A fitted model's guesses for known or invented materials (not simulated directly)

yttrium(III) fluoride (YF3) (Pnma, orthorhombic), copper interstitial (Cu_i) by an ML model of the study of a defect (r2SCAN, against HSE06's band edges) (remark: further charges may be stable) => mid-gap defect formation energy in the most favourable chemical-potential limit 3.51 eV
antifluorite diberyllium carbide, nickel interstitial (Ni_i), defect formation energy minimized over growth conditions by ML-r2SCAN with HSE06 band edges (remark: further charges may be stable) => midgap formation energy 6.37 eV
Li2PbSiSe3S (Cm, monoclinic), lead self-interstitial (Pb_i), defect formation energy minimized over growth conditions by ML-r2SCAN with HSE06 band edges (remark: further charges may be stable) => midgap formation energy 1.82 eV
kotoite-type trimagnesium diborate, aluminum-for-magnesium substitution (Al_Mg), defect formation energy minimized over growth conditions by ML-r2SCAN with HSE06 band edges (remark: further charges may be stable) => midgap formation energy 0.26 eV
BaSnSi3O9 (P-6c2), N on O's site, in the growth that favours it most by ML-r2SCAN with HSE06 band edges (remark: further charges may be stable) => midgap formation energy 2.87 eV
InSe (C2/m), P on Se's site, in the growth that favours it most by ML-r2SCAN+rVV10 with HSE06 band edges (remark: further charges may be stable) => midgap formation energy 0.83 eV
AgSr2AlTe4 (I-42m, tetragonal), silver vacancy (V_Ag), defect formation energy minimized over growth conditions by ML-r2SCAN+rVV10 with HSE06 band edges (remark: further charges may be stable) => midgap formation energy -0.18 eV
MgZnO2 (P3m1, trigonal), promethium-for-magnesium substitution (Pm_Mg), defect formation energy minimized over growth conditions by ML-r2SCAN with HSE06 band edges (remark: further charges may be stable) => midgap formation energy 0.10 eV
zinc tin diarsenide (ZnSnAs2) (I-42d, tetragonal), tin on the zinc site (Sn_Zn), defect formation energy minimized over growth conditions by ML-r2SCAN with HSE06 band edges (remark: further charges may be stable) => midgap formation energy 0.45 eV
AgInS4Zn2 (No. 121), Tm dopant on an Ag site, in the growth that favours it most by ML-r2SCAN with HSE06 band edges (remark: further charges may be stable) => midgap formation energy 1.74 eV
Pr5Si2O8(SO3)3F (P2/m, monoclinic), oxygen on the fluorine site (O_F), defect formation energy minimized over growth conditions by ML-r2SCAN with HSE06 band edges (remark: further charges may be stable) => midgap formation energy -0.48 eV
Ba2Sc2O5 (Ima2, orthorhombic), fluorine-for-oxygen substitution (F_O), defect formation energy minimized over growth conditions by ML-r2SCAN with HSE06 band edges (remark: further charges may be stable) => midgap formation energy -0.97 eV
Tl2HgGeSeS3 (Cm, monoclinic), lithium-for-mercury substitution (Li_Hg), defect formation energy minimized over growth conditions by ML-r2SCAN with HSE06 band edges (remark: further charges may be stable) => midgap formation energy -0.04 eV
Tl2CdGeSe2S2 (Fmm2, orthorhombic), cadmium vacancy (V_Cd), defect formation energy minimized over growth conditions by ML-r2SCAN with HSE06 band edges (remark: further charges may be stable) => midgap formation energy 0.25 eV
baria (BaO) (Fm-3m, cubic), chlorine-for-oxygen substitution (Cl_O), defect formation energy minimized over growth conditions by ML-r2SCAN with HSE06 band edges (remark: further charges may be stable) => midgap formation energy -0.33 eV
Ag2Se2O7 (P21/c), interstitial O, in the growth that favours it most by ML-r2SCAN with HSE06 band edges (remark: further charges may be stable) => midgap formation energy 1.30 eV
LiCd2InS4 (Pbcn), Cd on Li's site, in the growth that favours it most by ML-r2SCAN+rVV10 with HSE06 band edges (remark: further charges may be stable) => midgap formation energy -0.46 eV
dizinc stannate (Zn2SnO4) (Cmmm, orthorhombic), strontium-for-zinc substitution (Sr_Zn), defect formation energy minimized over growth conditions by ML-r2SCAN with HSE06 band edges (remark: further charges may be stable) => midgap formation energy 1.54 eV
AlGe2N3 (Pnma, orthorhombic), aluminum self-interstitial (Al_i), defect formation energy minimized over growth conditions by ML-r2SCAN with HSE06 band edges (remark: further charges may be stable) => midgap formation energy 5.64 eV
TiZn3In10Se16S4 (R3m, rhombohedral), sulfur self-interstitial (S_i), defect formation energy minimized over growth conditions by ML-r2SCAN+rVV10 with HSE06 band edges (remark: further charges may be stable) => midgap formation energy 1.21 eV
Be2Ge2AsP3 (C2, monoclinic), germanium vacancy (V_Ge), defect formation energy minimized over growth conditions by ML-r2SCAN with HSE06 band edges (remark: further charges may be stable) => midgap formation energy 2.04 eV
BiPO4 (P21/c), F on O's site, in the growth that favours it most by ML-r2SCAN with HSE06 band edges (remark: further charges may be stable) => midgap formation energy -0.02 eV
Ag2HfTeO6 (R3, rhombohedral), zinc-for-hafnium substitution (Zn_Hf) by an ML model of the study of a defect (r2SCAN, against HSE06's band edges, with one trapped carrier's self-interaction removed) (remark: further charges may be stable) => mid-gap defect formation energy in the most favourable chemical-potential limit 1.74 eV
BiIrS (P213, cubic), bromine-for-sulfur substitution (Br_S), defect formation energy minimized over growth conditions by ML-r2SCAN with HSE06 band edges (remark: further charges may be stable) => midgap formation energy 1.48 eV